Estimated by a model fitted to DFT

According to ML-HSE06, O on C's site next to interstitial Cl in 4H-SiC has a binding energy for E_F pinned at mid-gap of 1.69 eV.

According to ML-predicted HSE06, Ag on Si's site next to Ti on Si's site in diamond cubic Si (remark: shallow levels aren't counted) has a thermodynamic charge transition level (+1/0) from the valence band of 0.18 eV.

At the ML-estimated HSE06 level, the Cu interstitial immediately neighbouring a vacancy left by a missing O atom in baddeleyite-type HfO2 (remark: shallow levels aren't counted) shows a (+3/+1) level measured from the valence band maximum of 3.16 eV.

At the ML-HSE06 level, the I-on-P substitution paired with Ga substituting for P at nearest-neighbour distance in zinc-blende InP (remark: shallow levels aren't counted) shows a E(+2/+1) − E_VBM of 0.4 eV.

According to surrogate HSE06, a nearest-neighbor pair of tungsten on the aluminum site and an As_O substitution in sapphire (Al2O3) has a binding energy of the pair in charge state +6 of -2.08 eV.

At the ML-HSE06 level, As on Ge's site next to P on O's site in rutile GeO2 [P42/mnm] (remark: shallow levels aren't counted) shows an energy of the +6/+4 transition above the valence band top of 0.59 eV.

At the ML-DFT-HSE06 level, F on O's site next to interstitial vanadium (V, which isn't a vacancy) in rutile SnO2 [P42/mnm] (remark: shallow levels aren't counted) shows a (4+/3+) CTL above the VBM of 1.62 eV.

According to ML-HSE06, a Nb atom occupying an Y site beside a Mg atom occupying an Y site in bixbyite Y2O3 has a binding energy (Fermi level at the conduction band's bottom) of 0.14 eV.

At the estimated HSE06 level, an interstitial O atom and Mg on the Si sublattice on neighbouring sites in α-quartz SiO2 shows a pair binding energy (Mg_Si(+1) + O_i(0) → Mg_Si–O_i(+1)) of 2.7 eV.